Surrogate-model predictions

Within ML-predicted HSE06, the nearest-neighbour configuration of N substituting for Ga and Hf substituting for Ga in wurtzite GaN is found to have an energy gain upon Hf_Ga(+1) + N_Ga(0) → Hf_Ga–N_Ga(+1) of 0.76 eV. Al on Ti's site next to Se on O's site in tetragonal SrTiO3 was studied in ML-estimated HSE06, where its binding energy (positive if they attract) (Fermi level at the host's own trapped hole's level) equals 1.14 eV.